neodymium aluminum telluride Nd3AlTe6 [Cmc21] by ML-r²SCAN+rVV10 → hole mass 0.57 m_e
lithium barium gallium sulfide LiBa2GaS4 [P21/m], carriers: holes by ML-HSE06 with spin-orbit coupling where it matters, averaged at 300 K, over all directions → HSE06 mean hole effective mass mh* 0.79 m_e